Estimated by a model fitted to DFT

| Compound | Space group | Case | Functional | Remark | Result |
|---|---|---|---|---|---|
| HfZrO4 | Pc | nearest-neighbour configuration of W at a site normally held by Hf and the V_Zr defect, an ordered alloy | surrogate HSE06 | shallow levels aren't counted | (-7/-8) level measured from the valence band maximum 5.51 eV |
| 4H-SiC | - | Si interstitial immediately neighbouring substitutional Ge on the Si site | ML-HSE06 | shallow levels aren't counted | transition level above valence band (+1/0) 2.26 eV |
| monoclinic HfO2 | - | Ca-on-Hf substitution next to P occupying one O site | estimated HSE06 | shallow levels aren't counted | ε(+5/+3) above the valence band maximum 1.27 eV |
| silicon | - | F atom at an interstitial site next to interstitial Si | ML-HSE06 | shallow levels aren't counted | +1/-1 level, VBM-referenced 0.96 eV |